YZrAu4Zn2 (P4/mmm), (101) surface
functional: ML-r²SCAN
specific surface energy: 1.2 J m⁻²

La5Pb2As (Pbam), (010) face
functional: ML-r2SCAN+rVV10
specific surface energy: 1.0 J m⁻²

HgSb2 (Pna21), (010) face
functional: ML-r2SCAN+rVV10
specific surface energy: 0.4 J m⁻²

FeTi3Te6 (R-3), (3-1-21) surface
functional: ML-r²SCAN
specific surface energy: 0.3 J m⁻²

GdTa7 (C2/m), (20-1) surface
functional: ML-r2SCAN+D4
specific surface energy: 2.2 J m⁻²

Ti4AlN2 (Cmcm), (010) surface
functional: ML-r²SCAN
specific surface energy: 2.3 J m⁻²

CaHfAs2 (R-3m), (10-14) face
functional: ML-r²SCAN
specific surface energy: 0.6 J m⁻²

Ti3Cu2TcB2Rh6 (P1), (01-1) face
functional: ML-r²SCAN
specific surface energy: 2.4 J m⁻²